Q: What does ML-r2SCAN+rVV10 with HSE06 band edges give for Sb₂Te₃ monolayer contacted by AuIn₂(111) (remark: this method failed a lab check)?
A: The electron barrier is -0.23 eV.

Task: estimate the ML-r²SCAN result for the crystalline HfY–a-Al₂O₃ interface, with 4.5 O/nm² at the interface (remark: a learned potential made the glass; this method failed a lab check).
Answer: effective work function 3.20 eV

Task: estimate the ML-r²SCAN result for orthorhombic CaF₆Sn (Cmme).
Answer: hole mass 5.5 m_e

Q: What does ML-r2SCAN+rVV10 give for melt-quenched amorphous Zr₀.₉₄Si₀.₀₆O₂ (remark: a learned potential made the glass)?
A: The Young's modulus is 137 GPa.

Task: estimate the ML-r2SCAN+rVV10 result for V(110) on WO3(001) (monoclinic tungsten trioxide structure) (remark: this method failed a lab check).
Answer: work of separation 3.16 J/m²

Q: What does ML-r2SCAN+rVV10 give for a Na(110)/NbSi₂(112̄1) stack (remark: this method failed a lab check)?
A: The work of separation is 1.16 J/m².

Q: What does ML-r2SCAN+rVV10 give for monoclinic Al₂Cu₂SSe₃ (C2)?
A: The predicted band gap is 1.68 eV.

Task: estimate the ML-r²SCAN result for a (011̄8)-oriented rhombohedral ordered In₀.₇₅Sc₀.₂₅N surface (R3̄m).
Answer: ionization potential 4.42 eV

Q: What does ML-r²SCAN give for tetragonal Au₂Ru₃Si₄ (I4/mmm)?
A: The bulk modulus is 200 GPa.

Task: estimate the ML-r2SCAN and HSE06 result for rhombohedral CrGa₂KSe₃Te₂ (R3̄m).
Answer: electronic permittivity 7.15

Q: What does ML-r²SCAN give for orthorhombic CoSiTm (Pnma) (remark: 4f levels left out)?
A: The predicted band gap is 0.00 eV.

Task: estimate the ML-r2SCAN with HSE06 band edges result for an O monovacancy in monoclinic AgBGe₂O₆ (C2/m) (remark: further charges may be stable).
Answer: transition level above valence band (+1/0) 1.39 eV

Q: What does ML-r2SCAN+rVV10 with HSE06 band edges give for antimonene monolayer contacted by CoSi₂(110) (remark: this method failed a lab check)?
A: The electron barrier is 0.84 eV.

Task: estimate the ML-r2SCAN+rVV10 with HSE06 band edges result for Mg on Se's site in Ba3Hf2Se7 (I4/mmm) (remark: further charges may be stable).
Answer: transition level above valence band (0/-1) 1.65 eV

Task: estimate the ML-r2SCAN+rVV10 with HSE06 band edges result for SnSe(010) [Cmcm] with a rhombohedral MoS₂(0001) overlayer.
Answer: valence offset (film less substrate) -1.01 eV

Task: estimate the ML-r2SCAN+rVV10 with HSE06 band edges result for chalcopyrite-type CuPN₂(101) with an antifluorite Mg₂Si(111) overlayer.
Answer: valence offset (film less substrate) 1.17 eV

Q: What does ML-r²SCAN give for a (1 1 1)-oriented orthorhombic Co₃Mn₅Si₈Y surface (Amm2)?
A: The work function is 4.24 eV.

Q: What does ML-r2SCAN with HSE06's shift give for amorphous ZrO2-doped Al2O3 (11.3 mol% ZrO2) (remark: a learned potential made the glass; this method failed a lab check)?
A: The predicted Tauc gap is 5.71 eV.

Q: What does ML-r²SCAN give for orthorhombic B₂Mn₅Si₂ (Cmce)?
A: The formation energy is -0.29 eV/atom.

Q: What does ML-r²SCAN give for the (100) surface of BaZn(O2)2 (I-42d) (from the bulk band edges)?
A: The ionization potential is 5.23 eV.

Task: estimate the ML-r2SCAN+rVV10 result for CsAgCrS4 (P2).
Answer: bulk modulus 18.5 GPa

Q: What does ML-r2SCAN, quasi-harmonic to first order give for CaLaB8Sb6Pt6 (P3m1)?
A: The mean linear thermal expansion at 300 K by r2SCAN is 6.9 10⁻⁶/K.

Q: What does ML-r2SCAN+U give for monoclinic B₂MoO₆ (P2/c)?
A: The shear modulus is 26.9 GPa.

Q: What does ML-r2SCAN+rVV10 give for a CoAl(110)/ZrN(110) stack (remark: this method failed a lab check)?
A: The work of separation is 3.16 J/m².

Task: estimate the ML-r2SCAN+rVV10 result for monoclinic CuLiSe₄Y₂ (P2/m).
Answer: bulk modulus 57 GPa

Q: What does ML-r2SCAN+rVV10 give for melt-quenched amorphous AlMgOxNy (Al:Mg = 86:14, O:N = 61:39) (remark: a learned potential made the glass)?
A: The density is 3.03 g/cm³.

Q: What does ML-r²SCAN give for the Cd₃Mo–a-HfO₂ interface, with 4.5 O/nm² at the interface (remark: a learned potential made the glass)?
A: The unrelaxed work of separation is 2.50 J/m².

Task: estimate the ML-r²SCAN result for Lu and P on each other's sites in LuPO4 (C2/c) (charge: 0).
Answer: energy to exchange two nearby atoms 6.11 eV

Task: estimate the ML-HSE06 result for orthorhombic Ag₂Cr₂S₆Sn (Pmmn).
Answer: electronic permittivity 6.82

Task: estimate the ML-r2SCAN+rVV10 result for monoclinic Cl₂GdI₄In (Cc).
Answer: mean lattice thermal conductivity with one isotope of each element at 300 K by the Boltzmann equation in r2SCAN 0.42 W/(m K)

Q: What does ML-r²SCAN give for monoclinic Ni₄Pd₃Pt₂ (C2/m)?
A: The formation energy is -0.03 eV/atom.

Q: What does ML-r²SCAN give for melt-quenched amorphous Ge₀.₇₅Al₀.₁₉Te₀.₀₆O₁.₉₀₅ (remark: a learned potential made the glass)?
A: The static dielectric constant is 6.57.